manganese phosphide [Pm-3m, #221] was studied in ML-r2SCAN (remark: without LO-TO splitting), where its ω<sub>max</sub>(Γ) equals 297 cm⁻¹.